Estimated by a model fitted to DFT

Compound	Case	Method	Migration barrier [eV]
ZnO	vacancy-assisted diffusion of substitutional B on Zn sites, q = -1	surrogate HSE06	2.12
orthorhombic Si2N2O	interstitial Sc (Sc_i) diffusion, charge state +3	ML-estimated HSE06	0.97
rock-salt MgO	interstitial Sb (Sb_i) diffusion, charge state +3	ML-predicted HSE06	2.15
corundum Al2O3	interstitial I (I_i) diffusion, charge state -1	ML-r2SCAN	1.63
rutile TiO2	interstitial F (F_i) diffusion, charge state +1	ML-r2SCAN	1.56
bixbyite Y2O3	interstitial N (N_i) diffusion, charge state -1	surrogate HSE06	1.6
bixbyite In2O3	interstitial C (C_i) diffusion, charge state +4	ML-predicted r2SCAN	1.76
3C-SiC	interstitial W (W_i) diffusion, charge state +2	estimated r2SCAN	2.06
polar orthorhombic HfO2	migration of the P_O–Vac_O pair, charge state 0	ML-predicted r2SCAN	2.35
zinc-blende AlAs	migration of the N_As–Vac_As pair, charge state +1	ML-estimated r2SCAN	2.59
zinc-blende BAs	interstitial Ni (Ni_i) diffusion, charge state +1	estimated r2SCAN	1.1
rutile GeO2	interstitial N (N_i) diffusion, charge state 0	ML-estimated r2SCAN	1.29